Machine-learning estimates, not calculations

theta-aluminum oxide, Na_i-Cr_i / estimated HSE / complex binding energy for (Cr_i–Na_i)• formed from Cr_i× + Na_i• (> 0 is attractive) 0.41 eV
zinc-blende gallium(III) arsenide (F-43m), Si_Ga-Sc_Ga / ML-predicted HSE / complex binding energy for Fermi level in the middle of the gap (> 0 is attractive) 0.03 eV
beta-silicon nitride, C_N-C_N / ML-predicted HSE (remark: shallow levels aren't counted) / ε(-1/-2) − E_v 3.02 eV
4H-SiC (P63mc), P on Si's site next to Pd on C's site / ML-estimated HSE / complex binding energy for (P_Si–Pd_C)• formed from P_Si• + Pd_C× (> 0 is attractive) 0.83 eV
alpha-stannous oxide (P4/nmm), In_Sn-Fe_Sn / ML-estimated HSE / complex binding energy for (Fe_Sn–In_Sn)× formed from Fe_Sn• + In_Sn′ (> 0 is attractive) 0.28 eV
2H-tungsten diselenide (P63/mmc), Co_i-Zr_W / estimated HSE / complex binding energy for (Zr_W–Co_i)× formed from Zr_W′ + Co_i• (> 0 is attractive) 0.69 eV
MoS2 (P63/mmc), Si migration by the interstitial mechanism, bulk 2H, charge -2 / ML-predicted r²SCAN / migration barrier 1.05 eV
beta-gallium(III) oxide (C2/m), F_i-N_O / surrogate HSE / complex binding energy for (N_O–F_i)• formed from N_O• + F_i× (> 0 is attractive) 1.33 eV
HfZrO4 (HZO) (Pc), Te_O-S_O, an ordered alloy / ML-estimated HSE (remark: shallow levels aren't counted) / ε(+2/0) − E_v 2.44 eV
zinc-blende gallium antimonide, F_i-V_Sb / ML-predicted HSE / complex binding energy for neutral pair from neutral constituents (> 0 is attractive) 1.92 eV
hexagonal lanthana (P-3m1), Hf_La-Ga_O / estimated HSE (remark: shallow levels aren't counted) / ε(0/-1) − E_v 4.08 eV
zinc-blende ZnSe (F-43m), Cu on Zn's site next to P on Zn's site / ML-HSE / complex binding energy for neutral pair from neutral constituents (> 0 is attractive) 1.84 eV
cuprite copper(I) oxide (Pn-3m), interstitial lanthanum (La_i) diffusion, q=+3 / estimated r²SCAN / migration barrier 0.85 eV
wurtzite gallium(III) nitride (P63mc), W_Ga-Br_N / surrogate HSE / complex binding energy for neutral pair from neutral constituents (> 0 is attractive) 0.9 eV
zinc-blende ZnS (F-43m), N on S's site next to a vacancy of S / surrogate HSE (remark: shallow levels aren't counted) / ε(+1/-1) − E_v 1.99 eV
h-BN (P63/mmc), interstitial H next to interstitial Li / ML-predicted HSE / complex binding energy for neutral pair from neutral constituents (> 0 is attractive) 4.62 eV
ferroelectric orthorhombic hafnia, N_i-N_O / ML-HSE / complex binding energy for (N_O–N_i)′′ formed from N_O′ + N_i′ (> 0 is attractive) -0.03 eV
C (Fd-3m), N on C's site next to interstitial Cl / ML-estimated HSE (remark: shallow levels aren't counted) / ε(0/-1) − E_v 5.1 eV
HfSiO4 (I41/amd), C migration by the vacancy mechanism, zircon-type, on O's site, paired with a vacancy of O, charge +2 / ML-HSE / migration barrier 2.16 eV
monoclinic zirconium dioxide (P21/c), Cu_i-N_O / surrogate HSE (remark: shallow levels aren't counted) / ε(+4/+1) − E_v 1.37 eV
diamond cubic silicon (Fd-3m), complex of vanadium at an interstitial site and nitrogen at an interstitial site / ML-HSE / complex binding energy for neutral pair from neutral constituents (> 0 is attractive) 2.41 eV
zinc-blende boron arsenide (F-43m), silver–vacancy pair moving on the boron sublattice, q=+1 / ML-predicted r²SCAN / migration barrier 3.39 eV
wurtzite ZnO (P63mc), P on O's site next to a vacancy of Zn / estimated HSE / complex binding energy for Fermi level at the conduction band minimum (> 0 is attractive) 0.19 eV
rock-salt magnesia (Fm-3m), chlorine–vacancy pair moving on the oxygen sublattice, q=+1 / estimated r²SCAN / migration barrier 4.84 eV
2H-WS2 (P63/mmc), B on W's site next to O on S's site / estimated HSE (remark: shallow levels aren't counted) / ε(-1/-2) − E_v 0.65 eV
3C-gallium(III) phosphide, Li_i-Cr_i / surrogate HSE (remark: shallow levels aren't counted) / ε(+2/+1) − E_v 0.92 eV
rutile (titania), F_i-As_Ti / surrogate HSE / complex binding energy for (As_Ti–F_i)× formed from As_Ti• + F_i′ (> 0 is attractive) 0.09 eV
bixbyite indium(III) oxide (Ia-3), Fe_i-Si_O / estimated HSE (remark: shallow levels aren't counted) / ε(+6/+4) − E_v 1.15 eV
diamond-cubic Ge (Fd-3m), P on Ge's site next to Zn on Ge's site / estimated HSE / complex binding energy for Fermi level at the conduction band minimum (> 0 is attractive) 0.9 eV
wurtzite aluminum nitride, C_N-As_N / ML-HSE / complex binding energy for Fermi level at the conduction band minimum (> 0 is attractive) 0.11 eV
α-quartz GeO2 (P3121), W on Ge's site next to a vacancy of O / estimated HSE (remark: shallow levels aren't counted) / ε(0/-1) − E_v 5.43 eV
rhombohedral LAO, V_Al-Zr_Al / ML-HSE / complex binding energy for (Zr_Al–V_Al)• formed from Zr_Al• + V_Al× (> 0 is attractive) 0.33 eV